Approximate values from a learned model for possibly hypothetical materials (not first-principles results).

Compound  Symmetry  System  Method  Ionization energy [eV]
InPS4(001) surface  C2/m, no. 12  from the bulk band edges  ML-r2SCAN+rVV10  6.50
AlSiSe3(10-11) surface  P-31m, no. 162  from the bulk band edges  ML-r2SCAN+rVV10  6.19